Approximate values from a learned model (not simulated directly):

formula & symmetry & theory & sunlight absorbed by an opaque piece [%] \\
\hline
Bi3Te & Pmm2 & ML-r²SCAN & 11.5 \\
GaSrFe4 & F-43m & ML-r²SCAN & 39.1 \\
tetragonal PdIr$_4$Al$_5$ & P4/mmm & ML-r²SCAN & 44.6 \\
Sm-Fe-Al compound SmFe₁₀Al₂ & Immm & ML-r²SCAN & 38.3 \\
Ca2PtCu3 & R-3m & ML-r²SCAN & 34.8 \\
tetragonal Sn$_4$PdAl$_5$ & P4/mmm & ML-r²SCAN & 20.3 \\
orthorhombic La$_2$MnScSe$_5$ & Cmc2$_1$ & ML-r²SCAN & 73.6 \\
monoclinic CuGaGeP$_3$ & P2 & ML-r2SCAN+rVV10 & 62.9 \\